Machine-learning estimates for materials that may not exist (not calculations)

Task: estimate the ML-r²SCAN+rVV10 result for Ba1 Na1 Sb1 (#129).
Answer: density 4.48 g/cm^3